U3ZrCa4N10 (R3m) | ML-HSE06 hybrid DFT | predicted energy band gap 2.41 eV
amorphous Hf69Al24Zr7 oxynitride with 22% N | ML-r2SCAN+rVV10 (remark: a learned potential made the glass) | formation energy per atom -3.14 eV atom⁻¹
La2ZrMn3Si3 (Amm2) | ML-r2SCAN meta-GGA | G 55 GPa
CaSiO3 (Pm-3m) | ML-HSE06 hybrid DFT | electronic dielectric constant 3.43
Zn2TlLiO4 (I-42m), neutral missing thallium atom, Tl-rich | ML-r2SCAN meta-GGA | defect formation enthalpy ΔHf 5.88 eV
Ge0.875Si0.125/Ge0.53125Si0.46875 heterojunction (substrate: Si0.75Ge0.25(001)) | ML-HSE06 with spin–orbit coupling (remark: this method failed a lab check) | valence-band edge of Si0.125Ge0.875 above that of Si0.46875Ge0.53125 0.37 eV
ordered Sr0.5Ca0.5Pt2 (F-43m) | ML-r2SCAN meta-GGA | G 59 GPa
Fe4Ag7NaSi4O8Se8 (P1) | ML-r2SCAN+rVV10 | predicted energy band gap 0.38 eV
C10H6N2O2 (C2/c) | ML-r2SCAN and r2SCAN+rVV10 | static k value 4.34
NiAl (110)/LiTaO3 (10−10) | ML-r2SCAN+rVV10 (remark: this method failed a lab check) | ideal work of separation (W_sep) 1.04 J/m^2
Cu dissolved in Ti at 900 K | ML-r2SCAN meta-GGA | segregation free energy at grain boundaries (ΔF_seg) -0.41 eV
non-crystalline Ta–Zr (69 at.% Ta and 31 at.% Zr) | ML-r2SCAN meta-GGA (remark: a learned potential made the glass; the modulus is about 15% above a fully relaxed glass's) | tensile modulus 101 GPa
Te6TaO12 (R-3), neutral O vacancy, O-rich | ML-GGA-PBEsol | defect formation enthalpy ΔHf 1.99 eV
Au6Pd5Ca (Cmmm) | ML-r2SCAN, quasi-harmonic to first order | r2SCAN-calculated average linear thermal expansivity at room temperature 14.7 ppm/K
Ta–Ge–S glass (29 at.% Ta, 49 at.% Ge and 22 at.% S) | ML-r2SCAN with HSE06's shift (remark: a learned potential made the glass; this method failed a lab check) | predicted Eg (Tauc) 1.64 eV
CaGeTe2 (R-3m) | ML-r2SCAN+rVV10, quasi-harmonic to first order | r2SCAN-calculated average linear thermal expansivity at room temperature 22.5 ppm/K
a-SiO2/a-HfO2 heterostructure with a ternary oxide interlayer of 75 cation% Gd and 25 cation% In | ML-r2SCAN meta-GGA (remark: a learned potential made the glass; this method failed a lab check; the HfO2 is largely crystalline) | Vt shift -0.368 V
PtMoBa6O8 (C2/c) | ML-r2SCAN meta-GGA | valence-band hole effective mass 2.88 m₀
CsSi3As3 (Pmn21) | ML-HSE06 hybrid DFT | ΔEf -0.28 eV atom⁻¹
(001) LiNaKP7 surface (P212121) | ML-r2SCAN meta-GGA | IP 4.27 eV
Ga16SnGe7Se32 (I-4) | ML-HSEsol | predicted energy band gap 1.40 eV
F-43m GaSb(110) on P63/mmc GaSe(0001) | ML-r2SCAN+rVV10 (remark: this method failed a lab check) | separation work 0.21 J/m^2
(101) Rh2BaGe2 surface (I4/mmm) | ML-RPBE | RPBE Ead(OOH) 2.92 eV
C21H28N2O6 (P1), interstitial carbon diffusion, ion charge: 2, path: the easiest | ML-r2SCAN+U on a learned potential's paths | migration energy 0.82 eV